Estimated by a model fitted to DFT

Task: estimate the estimated r2SCAN result for Ta(i) [+3] in SiC (3C).
Answer: migration barrier 2.1 eV

Q: What does ML-predicted r2SCAN give for Zr in interstitial configuration carrying total charge +2 in LaAlO3 (rhombohedral)?
A: The migration barrier is 1.84 eV.

Q: What does ML-predicted HSE06 give for a complex of B occupying one In site and one Al atom in place of a host In atom at nearest-neighbour separation in ZB InP?
A: The association energy for Al_In(0) + B_In(0) → Al_In–B_In(0) is -0.11 eV.

Task: estimate the estimated HSE06 result for Ca on Si's site next to a vacancy of N in Si2N2O in Cmc21.
Answer: binding energy (positive if they attract) (Ca_Si(-2) + v_N(-1) → Ca_Si–v_N(-3)) -0.21 eV

Q: What does ML-HSE06 give for the nearest-neighbour pair of substitutional Fe on the Si site and Mg occupying one Si site in α-quartz SiO2?
A: The binding energy (positive if they attract) (Fe_Si(-1) + Mg_Si(-2) → Fe_Si–Mg_Si(-3)) is -1.89 eV.

Q: What does ML-predicted HSE06 give for the C_Ga-Ge_Ga pair in β-Ga2O3 (remark: shallow levels aren't counted)?
A: The E(+3/+2) − E_VBM is 0.09 eV.

Q: What does estimated HSE06 give for Cu on the Ga sublattice adjacent to the Ga monovacancy in wurtzite GaN in P63mc (remark: shallow levels aren't counted)?
A: The ε(-3/-4) measured down from the conduction band edge is 0.57 eV.

Q: What does ML-predicted r2SCAN give for the C_N-V_N pair [-2] in AlN (wurtzite)?
A: The migration barrier is 4.73 eV.